orthorhombic BiMn2O2(PO4) (Pnma, orthorhombic) was studied in ML-r2SCAN, where its shear modulus G equals 35 GPa.
Within ML-r2SCAN, from the Fermi surface, tetragonal In18Co2Sn6Pt3 (P4/mmm, tetragonal) is found to have a ⟨ωp⟩ of 4.0 eV.
A (110)-oriented surface of orthorhombic Bi2O2(SO4) (Pnma, orthorhombic) was studied in ML-r2SCAN, where its surface energy equals 0.4 J m⁻².
orthorhombic TlCl3 (Pnma, orthorhombic) was studied in ML-r2SCAN+rVV10, where its hole effective mass mh* equals 3.1 m₀.